Q: What does ML-r2SCAN+rVV10 give for a-Zr–Ta–Y–O (16.6 at.% Zr, 8.9 at.% Ta, 7.6 at.% Y and 66.9 at.% O) (remark: a learned potential made the glass)?
A: The material density is 6.3 g/cm³.

Q: What does ML-r2SCAN+rVV10 give for amorphous Y73Al27 oxynitride with 47% N (remark: a learned potential made the glass)?
A: The material density is 4.7 g/cm³.

Task: estimate the ML-r2SCAN+rVV10 result for a-In–Hf–O (35.3 at.% In, 3.9 at.% Hf and 60.8 at.% O) (remark: a learned potential made the glass).
Answer: material density 7.2 g/cm³

Task: estimate the ML-r2SCAN+rVV10 result for a-In–Sn–Nb–O (16.2 at.% In, 9.3 at.% Sn, 9 at.% Nb and 65.5 at.% O) (remark: a learned potential made the glass).
Answer: material density 6.2 g/cm³

Q: What does ML-r2SCAN give for MoTaHf metallic glass (atomic ratio Mo:Ta:Hf = 70:16:14) (remark: a learned potential made the glass)?
A: The material density is 11.7 g/cm³.

Task: estimate the ML-r2SCAN+rVV10 result for a-GeSbTe (atomic ratio Ge:Sb:Te = 24:38:38) (remark: a learned potential made the glass).
Answer: material density 5.8 g/cm³

Task: estimate the ML-r2SCAN+rVV10 result for a-Si–Li–O (25.8 at.% Si, 15.1 at.% Li and 59.1 at.% O) (remark: a learned potential made the glass).
Answer: material density 2.3 g/cm³

Task: estimate the ML-r2SCAN+rVV10 result for amorphous Ta73Hf14Al13 oxide (remark: a learned potential made the glass).
Answer: material density 7.4 g/cm³

Q: What does ML-r2SCAN give for a-ZrFeHfP (atomic ratio Zr:Fe:Hf:P = 16:16:14:54) (remark: a learned potential made the glass)?
A: The material density is 6.8 g/cm³.

Task: estimate the ML-r2SCAN+rVV10 result for a-Al–Y–B–Ge–O–N (13.8 at.% Al, 13.4 at.% Y, 11.7 at.% B, 2.9 at.% Ge, 46.6 at.% O and 11.7 at.% N) (remark: a learned potential made the glass).
Answer: material density 3.8 g/cm³

Q: What does ML-r2SCAN+rVV10 give for a-Si–Zr–P–O–N (25 at.% Si, 5.9 at.% Zr, 3.8 at.% P, 53.6 at.% O and 11.8 at.% N) (remark: a learned potential made the glass)?
A: The material density is 2.9 g/cm³.

Task: estimate the ML-r2SCAN+rVV10 result for a-GaGeSe (atomic ratio Ga:Ge:Se = 64:10:26) (remark: a learned potential made the glass).
Answer: material density 5.2 g/cm³